Machine-learning estimates, not calculations

With ML-estimated r2SCAN, we obtain for Ta-vacancy-assisted migration of Ta-site Sc in tantalum(IV) carbide (space group Fm-3m, No. 225) (rock-salt) a migration barrier of 4.91 eV. With ML-predicted HSE06, we obtain for the (B_Si + Sc_Si) complex in beta-trisilicon tetranitride (remark: shallow levels aren't counted) an ε(1-/2-) − Ev of 1.82 eV. With ML-HSE06, we obtain for Hf on Al's site next to interstitial vanadium (V, which isn't a vacancy) in α-Al2O3 (space group R-3c) a binding energy of the complex (positive if bound) for Hf_Al^1+ + vanadium_i^3+ -> (Hf_Al–vanadium_i)^4+ of -1.19 eV. Calculations on the (K_C + S_C) complex in 4H-carborundum with ML-HSE06 yield a binding energy of the complex (positive if bound) for EF at the VBM of -1.45 eV.